Estimated by a model fitted to DFT

compound  case  theory  migration barrier [eV]
wurtzite beryllium monoxide  Br diffusing interstitially, singly negative  ML-estimated r2SCAN  1.92
3C-carborundum  Mn diffusing interstitially, triply positive  ML-estimated r2SCAN  3.08
germanium (Ge)  P diffusing interstitially, singly negative  estimated r2SCAN  0.6
titanium(III) nitride (TiN)  vacancy-assisted diffusion of substitutional Re on N sites  surrogate r2SCAN  3.79